BeSi₈Ni₃C₃N₉ (P1̄) was studied in ML-r²SCAN, where its shear modulus equals 121 GPa.